At the ML-HSE06 hybrid DFT level, K2RhF5 in Cmcm shows an estimated band gap of 3.5 eV.
At the ML-r2SCAN+rVV10 level, Cs2PbBrCl3 in P21 shows an electron effective mass of 0.5 m_e.